Crystal & Symmetry & Functional & Remark & Estimated E_gap [eV] \\
\hline
Cl₂Sr & Fm3̄m, #225 & ML-DD-RSH-CAM with spin-orbit coupling & - & 8.56 \\
AgFNiO & Pmn2₁, #31 & ML-HSE06+D3 & - & 2.11 \\
CoS₃TiTl & P2₁/m, #11 & ML-HSE06 & - & 1.15 \\
Na11CsTc6F36 & P3 & ML-HSE06 & - & 4.06 \\
Sc4TlAuBr12 & R3 & ML-HSE06 & - & 3.44 \\
Au8In2Sb & P-1 & ML-HSE06 & - & 0.00 \\
F₆K₅Na & C2/m, #12 & ML-HSE06 & - & 8.33 \\
Na3Sc4V3As6H3N3 & R32 & ML-HSE06 & - & 0.08 \\
Ce₃CuK₄Te₈ & Pmmn, #59 & ML-HSE06 & - & 1.27 \\
Ni₂O₈Ti₃ & P6₃mc, #186 & ML-DD-RSH-CAM & - & 4.47 \\
AgB₃Bi₂O₇ & P2/m, #10 & ML-HSE06 & - & 1.30 \\
NaHgSb & C2/m & ML-HSE06 & - & 0.00 \\
Ca₂O₁₀Sb₂Se₃Si₂Sr₄ & P2₁, #4 & ML-HSE06 & - & 3.02 \\
MoO₃₂Sn₂TaZr₁₂ & R3m, #160 & ML-DD-r2SCANH with spin-orbit coupling & - & 3.11 \\
AlBHO2F & Pm & ML-HSE06 & - & 7.33 \\
CdCu₄Fe₂O₈Sn & C2/m, #12 & ML-HSE06 & - & 1.90 \\
Cr₁₄Ge₈Mo₂SZn₇ & Pm, #6 & ML-HSE06 & - & 0.00 \\
RbNaAgSb & Pmn21 & ML-HSE06 & - & 1.35 \\
C₁₅H₁₄O₂ & P1̄, #2 & ML-HSE06 & - & 3.64 \\
Ba4Al3Ga3Cu6Ni2O21 & Ima2 & ML-HSE06 & - & 2.92 \\
Cu₂GeHg₂O₄ & I222, #23 & ML-HSEsol & - & 1.39 \\
BiCa₃O₆Sc & P2, #3 & ML-HSE06 & - & 3.12 \\
Dy₉Gd₃N₂P₄Sb₆ & P2/m, #10 & ML-HSE06 & 4f levels left out & 0.00 \\
CuPdRb₂Se₄ & P4/nmm, #129 & ML-HSE06 & - & 0.00 \\